Neural-network predictions (not simulated directly).

Within ML-r²SCAN shifted to the HSE06 gap, Ba4Ga7BO16 in I-42d is found to have an Abbe's number of 45.8.
Within ML-r²SCAN shifted to the HSE06 gap, Na2VO2(PO4) in P21/c is found to have an Abbe's number of 33.4.
Within ML-r²SCAN+rVV10 shifted to the HSE06 gap, CsTl4Cl5 in Immm is found to have an Abbe's number of 17.4.
Within ML-r²SCAN shifted to the HSE06 gap, Zn2BeS3 in Pnma is found to have an Abbe's number of 23.8.
Within ML-r²SCAN shifted to the HSE06 gap + SOC, Cs4Li2YInF12 in P4nc is found to have an Abbe's number of 86.
Lu4CuAg3Te8 in Cm was studied in ML-r²SCAN shifted to the HSE06 gap, where its Abbe's number equals 7.2.
Within ML-r²SCAN+rVV10 shifted to the HSE06 gap, C4H10TeSn in P21/c is found to have an Abbe's number of 16.4.
gallium fluoride (GaF3) in Pnma was studied in ML-r²SCAN shifted to the HSE06 gap, where its Abbe's number equals 96.
Within ML-r²SCAN shifted to the HSE06 gap + SOC, Gd3In5O12 in P1 is found to have an Abbe's number of 24.3.
Within ML-r²SCAN+rVV10 shifted to the HSE06 gap, C14H18BrNO2 in P-1 is found to have an Abbe's number of 25.7.
SrMgSbI in R-3m was studied in ML-r²SCAN+rVV10 shifted to the HSE06 gap, where its Abbe's number equals 8.0.
K2CeCl8 in C2/m was studied in ML-r²SCAN+rVV10 shifted to the HSE06 gap, where its Abbe's number equals 13.6.
Within ML-r²SCAN+rVV10 shifted to the HSE06 gap, I13H32Br2N2O2 in P1 is found to have an Abbe's number of 7.9.
Mg3MnF8 in R-3 was studied in ML-r²SCAN+U shifted to the HSE06 gap, where its Abbe's number equals 110.
Yb2YLuIn2Ge6O21 in Cm was studied in ML-r²SCAN shifted to the HSE06 gap, where its Abbe's number equals 70.
Within ML-r²SCAN shifted to the HSE06 gap, Cd2TeO5 in P21/c is found to have an Abbe's number of 22.3.
Ba2MnSn2O8 in C2/m was studied in ML-r²SCAN+U shifted to the HSE06 gap, where its Abbe's number equals 24.6.
K2SeOF4 in Cmcm was studied in ML-r²SCAN shifted to the HSE06 gap, where its Abbe's number equals 51.4.
Within ML-r²SCAN shifted to the HSE06 gap, SrMg7Ga4Fe4O20 in P2221 is found to have an Abbe's number of 24.2.
Within ML-r²SCAN+U shifted to the HSE06 gap, AcMo(BO3)2 in R-3 is found to have an Abbe's number of 38.0.
Sr3Dy2O5Cl2 in P31m was studied in ML-r²SCAN shifted to the HSE06 gap, where its Abbe's number equals 44.0.
C8H18W8O4Te2 in P21/c was studied in ML-r²SCAN+rVV10 shifted to the HSE06 gap, where its Abbe's number equals 8.3.
K2RbGaO3 in C2/m was studied in ML-r²SCAN shifted to the HSE06 gap, where its Abbe's number equals 34.9.
Within ML-r²SCAN+rVV10 shifted to the HSE06 gap, K3Ba2PaS6 in C2/m is found to have an Abbe's number of 15.0.